Output of a DFT surrogate for known or invented materials (not simulated directly)

We ran ML-r2SCAN+rVV10 with HSE06 band edges on the TaP(001) [I4_1md]/YScO3(110) [Pnma] contact (remark: this method failed a lab check) and found that its Ec − EF at the interface is 2.21 eV.

When the CoAl(100) [Pm-3m]/CuAlO2(01-12) [R-3m] contact is calculated with ML-r2SCAN+rVV10 with HSE06 band edges (remark: this method failed a lab check), the Ec − EF at the interface is 1.50 eV.

We ran ML-r2SCAN+rVV10 with HSE06 band edges on P-3m1 NiTe2(0001) on Ia-3 Pr2O3(100) (remark: this method failed a lab check; 4f levels left out) and found that its Ec − EF at the interface is 2.52 eV.

When the LiPb(11-20) [R-3m]/InGaSb2(100) [P-4m2] [zincblende (110)] contact, coincidence cell 2 is calculated with ML-r2SCAN+rVV10 with HSE06 band edges (remark: this method failed a lab check), the Ec − EF at the interface is -0.02 eV.

When Pm-3m PrB6(111) on P4/mmm K2PdCl4(111) is calculated with ML-r2SCAN+rVV10 with HSE06 band edges (remark: this method failed a lab check; 4f levels left out), the Ec − EF at the interface is 0.56 eV.

When the V2AlC(0001) [P6_3/mmc]/La2SiO5(010) [P2_1/c] contact is calculated with ML-r2SCAN+rVV10 with HSE06 band edges (remark: this method failed a lab check), the Ec − EF at the interface is 1.87 eV.

We ran ML-r2SCAN+rVV10 with HSE06 band edges on P-3m1 Co2AlSi2(01-11) on P-3m1 SrZn2P2(10-11) (remark: this method failed a lab check) and found that its Ec − EF at the interface is 0.75 eV.

When the W2B(101) [I4/mcm]/ZrO2(110) [Pca2_1] contact, coincidence cell 2 is calculated with ML-r2SCAN+rVV10 with HSE06 band edges (remark: this method failed a lab check), the Ec − EF at the interface is 1.65 eV.

When Fm-3m Al(100) on Fddd Ag2SO4(001) is calculated with ML-r2SCAN+rVV10 with HSE06 band edges (remark: this method failed a lab check), the Ec − EF at the interface is 0.73 eV.

When the ScGe(010) [Cmcm]/BPO4(100) [I-4] contact is calculated with ML-r2SCAN+rVV10 with HSE06 band edges (remark: this method failed a lab check), the Ec − EF at the interface is 2.42 eV.

We ran ML-r2SCAN+rVV10 with HSE06 band edges on the HfTe5(010) [Cmcm]/CoF2(110) [P4_2/mnm] contact (remark: this method failed a lab check) and found that its Ec − EF at the interface is 2.00 eV.

We ran ML-r2SCAN+rVV10 with HSE06 band edges on Fd-3m NdMg2(111) on Fddd RuGa2(001), fit 2 (remark: this method failed a lab check; 4f levels left out) and found that its Ec − EF at the interface is 0.79 eV.

We ran ML-r2SCAN+rVV10 with HSE06 band edges on the Al(100) [Fm-3m]/Sc2O3(110) [Ia-3] contact (remark: this method failed a lab check) and found that its Ec − EF at the interface is 1.25 eV.

We ran ML-r2SCAN+rVV10 with HSE06 band edges on the Na(110) [Im-3m]/Y3Al5O12(100) [Ia-3d] contact (remark: this method failed a lab check) and found that its Ec − EF at the interface is 1.31 eV.

When the Ag(111) [Fm-3m]/AgCuS(010) [Cmcm] contact is calculated with ML-r2SCAN+rVV10 with HSE06 band edges (remark: this method failed a lab check), the Ec − EF at the interface is 0.54 eV.

We ran ML-r2SCAN+rVV10 with HSE06 band edges on Fm-3m Ag(100) on C2/m MgV2O6(001) (remark: this method failed a lab check) and found that its Ec − EF at the interface is 0.60 eV.